ML-DFT (r2SCAN) predicts that TaMoZn4 (F-43m, no. 216) has an interband ε2 (5 eV) of 9.6. ML-r2SCAN+rVV10 gives BaSrC (P21/c, no. 14) an interband ε2 (5 eV) of 2.44.